Estimates, from a fitted model

# ML-estimated thermal conductivity k [W/m·K]; ML-estimated melting temperature [kelvin]
KFe5O8 (P4332): 5.3, 1620
Mg2Ge0.51Si0.49: 4.08, 1339
GdRuP: 11.0, 1991
Li5Zr2F13: 2.65, 1039
GdSe2Tl: 0.99, 1531
Fe0.388Pt0.582S2: 17.8, 1233